Machine-learning estimates, not calculations

{"compound": "wurtzite AlN", "system": "Fe occupying one Al site immediately neighbouring Y at a site normally held by Al", "method": "estimated HSE06", "binding energy (Fermi level at the conduction band's bottom) [eV]": 0.17}
{"compound": "diamond", "system": "complex of Re in place of one C atom and S at a C site", "method": "surrogate HSE06", "complex binding energy, Re_C(+2) + S_C(+2) → Re_C–S_C(+4) [eV]": -2.75}